Predictions of a model fitted to DFT for possibly hypothetical materials

Sc2S3 (Pnma), (001) surface, from the bulk band edges; ML-r2SCAN; ionization potential 5.67 eV
ZrP2O6F2 (P-3m1), (0001) surface, from the bulk band edges; ML-HSE06; ionization potential 9.07 eV
NbVO4(010) surface (Cmmm), from the bulk band edges; ML-r²SCAN+U; ionization potential 5.78 eV
Pd2Nb2O7(010) surface (C2/m), from the bulk band edges; ML-r2SCAN; ionization potential 5.99 eV